Output of a DFT surrogate for materials that may not exist.

With ML-r2SCAN meta-GGA, we obtain for DyIrCdH6 (F-43m, cubic) an electron band mass of 0.5 m₀.
Calculations on Pt5Ga3 on an AlN(10-10) substrate with ML-r²SCAN with HSE06 band edges (remark: this method failed a lab check) yield an n-type Schottky barrier height of 3.0 eV.
With ML-r2SCAN meta-GGA, we obtain for La30.8Al9.2O60 glass (remark: a learned potential made the glass) a low-frequency dielectric constant of 23.
Calculations on the (011) face of Ca2Sn3O8 (Imma, orthorhombic) with ML-r2SCAN meta-GGA yield an ionization potential (IP) of 6.0 eV.
Calculations on In0.5Ga0.5As0.8125P0.1875/AlAs0.3125Sb0.6875 on InP0.75Sb0.25(001) with ML-HSE06+SOC (remark: this method failed a lab check) yield a valence band discontinuity ΔEv (positive if higher in In0.5Ga0.5As0.8125P0.1875) of 0.0 eV.
With ML-r²SCAN+rVV10, we obtain for the (21-30) surface of ZrMoAl (P63/mmc) a work function Φ of 4.2 eV.
Calculations on the (0001) face of Hf4CdGaC2 (P-6m2, hexagonal) with an ML model of the study of adsorption in HSE06 (starting from r²SCAN's structures) yield an Ead of H using HSE06 of -1.6 eV.
Calculations on Ta15Mo3Pd10W2 (R3m, rhombohedral) with ML-r2SCAN meta-GGA yield an αV/3 at 300 K of 7 ppm/°C.
With ML-r²SCAN+rVV10, we obtain for the Mg(0001)/single-layer ZrS2 contact an energy per unit area to separate the interface into unrelaxed slabs of 1.1 J m⁻².
Calculations on the (211) face of TaB12 (Fm-3m, cubic) with ML-r2SCAN meta-GGA yield a surface energy per unit area of 2.6 J m⁻².
Calculations on Rb4Nb9O16 (C2/m, monoclinic) with ML-r2SCAN meta-GGA yield a plasma frequency of 1.5 eV.
With ML-r2SCAN meta-GGA, we obtain for amorphous Te47Hf37S16 oxide (remark: a learned potential made the glass) a low-frequency dielectric constant of 15.